ML-r2SCAN with spin–orbit coupling gives K3BeF5 (space group I4/mcm, No. 140) a bandgap (r2SCAN, SOC included) of 7.45 eV.
ML-r2SCAN shifted to the HSE06 gap predicts that Ba4Ca3TiO9 (space group Pm-3n) has an Abbe number (νd) of 29.3.
ML-r2SCAN+U predicts that NaMnMoO4F (space group C2/c) (at 300 K) has a median mean free path Λ of thermal energy carriers of 4.6 nm.
ML-r2SCAN+rVV10 gives the Cu3Au-type HfIr3(100)/orthorhombic LaScO3(100) interface a shortest distance across the interface of 2.04 Å.
ML-r2SCAN+rVV10 with HSE06 band edges predicts that orthorhombic PtF4(110)/cubic KBr(100) has a conduction band step from KBr to PtF4 of -3.27 eV.
ML-r²SCAN gives a (10-10) slab of SrAg2S2 (space group P-3m1, No. 164) an average surface stress (fxx + fyy)/2 (positive in tension) of -0.16 N/m.
ML-r2SCAN+U and HSE06 gives PbMg(PO3)2 (space group Cmc2_1, No. 36) a maximum longitudinal piezoelectric strain coefficient of 12.0 pC/N.
ML-r²SCAN gives Ca2Al9NiPt2 (space group P2/m, No. 10) a ΔHf (incl. SOC) of -0.65 eV atom⁻¹.